Values estimated by a neural network for materials that may not exist (not calculations):

amorphous As4Se50Te46; ML-r²SCAN+rVV10 (remark: a learned potential made the glass); formation energy 0.10 eV per atom
amorphous Al50Co18B23Cr9; ML-r2SCAN (remark: a learned potential made the glass); formation energy -0.06 eV per atom
amorphous Al2O3–SiO2–Y2O3 (75.2 mol% Al2O3, 16.5 mol% SiO2, 8.3 mol% Y2O3); ML-r²SCAN+rVV10 (remark: a learned potential made the glass); formation energy -3.26 eV per atom
amorphous H46N29Si25 (2.543 g/cc); ML-r²SCAN+rVV10 (remark: a learned potential made the glass); formation energy -0.53 eV per atom
amorphous Sn45Ge42Zn13 oxide; ML-r²SCAN+rVV10 (remark: a learned potential made the glass); formation energy -1.69 eV per atom
amorphous Sn22Te48S30 (at.%); ML-r²SCAN+rVV10 (remark: a learned potential made the glass); formation energy -0.08 eV per atom
amorphous Ge20Si9Te71 (at.%); ML-r²SCAN+rVV10 (remark: a learned potential made the glass); formation energy 0.06 eV per atom
amorphous Si72Hf23Ni5 oxide; ML-r²SCAN+rVV10 (remark: a learned potential made the glass); formation energy -3.08 eV per atom
amorphous As40In38Zn22 oxide; ML-r²SCAN+rVV10 (remark: a learned potential made the glass); formation energy -1.73 eV per atom
amorphous C44Hf41H15 at 2.341 g/cm³; ML-r²SCAN+rVV10 (remark: a learned potential made the glass); formation energy -0.51 eV per atom
amorphous Ge53Zn32C15 at 2.719 g/cm³; ML-r²SCAN+rVV10 (remark: a learned potential made the glass); formation energy 0.33 eV per atom
amorphous Ge18Te43Se39 (at.%); ML-r²SCAN+rVV10 (remark: a learned potential made the glass); formation energy -0.03 eV per atom
amorphous Fe47Si36B17; ML-r2SCAN (remark: a learned potential made the glass); formation energy 0.01 eV per atom
amorphous Si78La22 oxynitride with 5% N; ML-r²SCAN+rVV10 (remark: a learned potential made the glass); formation energy -3.04 eV per atom
amorphous P2O5–In2O3–HfO2 (63 mol% P2O5, 22.2 mol% In2O3, 14.8 mol% HfO2); ML-r²SCAN+rVV10 (remark: a learned potential made the glass); formation energy -2.40 eV per atom
amorphous Co14Si86 (at.%, 2.384 g/cc); ML-r²SCAN+rVV10 (remark: a learned potential made the glass); formation energy 0.16 eV per atom
amorphous Ta2O5–TiO2–La2O3–SiO2 (45 mol% Ta2O5, 32.1 mol% TiO2, 7.6 mol% La2O3, 15.3 mol% SiO2); ML-r²SCAN+rVV10 (remark: a learned potential made the glass); formation energy -3.15 eV per atom
amorphous ZrO2–MgO–La2O3 (60.8 mol% ZrO2, 36.1 mol% MgO, 3.1 mol% La2O3); ML-r²SCAN+rVV10 (remark: a learned potential made the glass); formation energy -3.47 eV per atom
amorphous Si0.4Al0.31Hf0.29O0.98N0.58; ML-r²SCAN+rVV10 (remark: a learned potential made the glass); formation energy -2.48 eV per atom
amorphous SnO2–TeO2–Bi2O3–Ga2O3 (41 mol% SnO2, 38.6 mol% TeO2, 16.3 mol% Bi2O3, 4.2 mol% Ga2O3); ML-r²SCAN+rVV10 (remark: a learned potential made the glass); formation energy -1.49 eV per atom
amorphous Fe79W6B15 (at.%); ML-r2SCAN (remark: a learned potential made the glass); formation energy 0.11 eV per atom
amorphous Ge66W34; ML-r2SCAN (remark: a learned potential made the glass); formation energy 0.33 eV per atom
amorphous HfO2–MgO–Y2O3–TiO2 (39.3 mol% HfO2, 30.3 mol% MgO, 12.4 mol% Y2O3, 18 mol% TiO2); ML-r²SCAN+rVV10 (remark: a learned potential made the glass); formation energy -3.53 eV per atom
amorphous Si91Zr5B4 oxynitride with 37% N; ML-r²SCAN+rVV10 (remark: a learned potential made the glass); formation energy -2.17 eV per atom